F-43m InP(110) with a P42/mnm Bi2MgO6(100) overlayer, lattice match 2 was studied in ML-r2SCAN+rVV10 with HSE06 band edges, where its valence band offset ΔE_v (positive if lower in the substrate) equals -1.5 eV.
Within ML-r2SCAN+rVV10 with HSE06 band edges, I-42d CuBS2(101) on Imma Ca3GeO(001) is found to have a valence band offset ΔE_v (positive if lower in the substrate) of -1.9 eV.
Within ML-r2SCAN+rVV10 with HSE06 band edges, F-43m BP(110) on Pnma La2TiO5(001) is found to have a valence band offset ΔE_v (positive if lower in the substrate) of 2.3 eV.
Within ML-r2SCAN+rVV10 with HSE06 band edges, R-3m LaCuO2(01-12) on Pm-3m SrTiO3(110) is found to have a valence band offset ΔE_v (positive if lower in the substrate) of 1.3 eV.
Pm-3m RbAu(110) with a F-43m YNiSb(100) overlayer was studied in ML-r2SCAN+rVV10 with HSE06 band edges, where its valence band offset ΔE_v (positive if lower in the substrate) equals 0.6 eV.
Within ML-r2SCAN+rVV10 with HSE06 band edges, P63/mmc MoTe2(0001) with a Pnma YCuS2(100) overlayer is found to have a valence band offset ΔE_v (positive if lower in the substrate) of -0.9 eV.
P63mc CdSe(11-20) with an I41/a BaMoO4(001) overlayer was studied in ML-r2SCAN+rVV10 with HSE06 band edges, where its valence band offset ΔE_v (positive if lower in the substrate) equals -2.4 eV.
R-3m AgScO2(01-12) with a Fm-3m RbBr(110) overlayer, lattice match 2 was studied in ML-r2SCAN+rVV10 with HSE06 band edges, where its valence band offset ΔE_v (positive if lower in the substrate) equals -1.3 eV.